LiNbO3 [Pna21] / ML-DFT-r2SCAN / hole density of states mass: 8.8 m_e
ZnTe0.75S0.25/CdS, (001) orientation, at the in-plane lattice constant of CdS0.5625Se0.4375 / ML-HSE06 + SOC / estimated second layer's gap: 2.02 eV
orthorhombic Al3CrB4 [Imm2] / ML-DFT-r2SCAN / elastic constant (C44): 124.5 GPa
tetragonal Ba2PdGa7 [P-4m2] / ML-DFT-r2SCAN / colour CIELAB (L*): 81.5
orthorhombic ZrO2 [Pbca], scandium substituting for zirconium (Sc_Zr) / ML-DFT-HSE06 (remark: further charges may be stable) / transition level below conduction band (0/-1): 4.48 eV
ScPt2Si [R-3m] / ML-DFT-r2SCAN / reflectance (dip in reflectance): 39.5 %
trigonal TlKMnCl6 [P312] / ML-r2SCAN+U / magnon bandwidth: 0.59 meV
monoclinic Gd6Zr4Pd2O21 [C2/c] / ML-r2SCAN shifted to the HSE06 gap / direct absorption at 589 nm: 0.0 per μm